Within ML-r²SCAN, MoNi3 on GaN(000-1) is found to have an interfacial energy γ of 2.13 J/m^2.
Within ML-r²SCAN with HSE06 band edges, interstitial O in Hf3GeO8 in P-43m (remark: further charges may be stable) is found to have a (+/0) defect level above the top of the valence band of 1.00 eV.
BaCN2 in R-3m was studied in ML-r²SCAN, where its high-frequency relative permittivity equals 3.15.
B in an interstitial position (B$_{i}$) in hexagonal KInSe$_{2}$ in P6$_{3}$/mmc (at the allowed chemical potentials that minimize its formation energy) was studied in ML-r²SCAN+rVV10 with HSE06 band edges (remark: further charges may be stable), where its E$_{form}$ (E$_{F}$ at midgap) equals 2.58 eV.
The (100) face of orthorhombic Pb$_{2}$As$_{3}$O$_{6}$I in Fmmm (from the bulk band edges) was studied in ML-r²SCAN, where its IP equals 5.94 eV.
Cs6Ni3Sb2P4 in Cmcm was studied in ML-r²SCAN, where its rigidity modulus equals 8.9 GPa.
The (100) surface of Ta3AlSn2 in Pnma was studied in ML-r²SCAN+rVV10, where its work function equals 4.53 eV.
the AlP$_{0.375}$As$_{0.625}$–In$_{0.625}$Al$_{0.375}$As$_{0.375}$P$_{0.625}$ heterointerface (substrate: GaAs(001)) was studied in ML-HSE06 + spin-orbit coupling (remark: this method failed a lab check), where its VBM of AlAs$_{0.625}$P$_{0.375}$ relative to In$_{0.625}$Al$_{0.375}$As$_{0.375}$P$_{0.625}$ equals -0.33 eV.
rhombohedral Mn$_{4}$TiS$_{8}$ in R$\bar{3}$m was studied in ML-r²SCAN, where its predicted electronic band gap equals 0.00 eV.
Within ML-r²SCAN with HSE06 band edges, the O vacancy (V$_{O}$) in cubic Ca$_{2}$GaNbO$_{6}$ in Fm$\bar{3}$m (remark: further charges may be stable) is found to have a (+/0) defect level above the top of the valence band of 3.72 eV.
Within ML-HSE06 with spin-orbit coupling where it matters, averaged at 300 K, orthorhombic BaH$_{2}$I in Fmmm is found to have an avg. m$_{h}$* at the HSE06 level of 0.93 m0.
Within ML-RPBE, the (001) face of monoclinic Pd$_{5}$CuAu$_{3}$Zn in C2/m is found to have an energy of adsorption of OH (GGA-RPBE) of 0.98 eV.
Within ML-r²SCAN, As2MoO6 in C2/c (temperature: 300) is found to have an average LTC at room temperature excluding isotope scattering, from r2SCAN Boltzmann transport calculations of 1.79 W/(m K).
Within ML-HSE, trigonal LiScSeS in P3m1 is found to have a high-frequency relative permittivity of 5.55.
Within an ML model of the study of a defect (r²SCAN+rVV10, against HSE06's band edges, with one trapped carrier's self-interaction removed), a substitutional P impurity at the Se site (P$_{Se}$) in orthorhombic Cd$_{4}$Se$_{3}$S in Pmn2$_{1}$ (remark: further charges may be stable) is found to have an E$_{f}$(defect) at E$_{F}$ = (E$_{V}$ + E$_{C}$)/2 for the most favorable chemical potentials of 1.02 eV.
Within ML-r²SCAN, the (211) surface of MoMn4Si3 in I4/mcm is found to have a work function of 4.38 eV.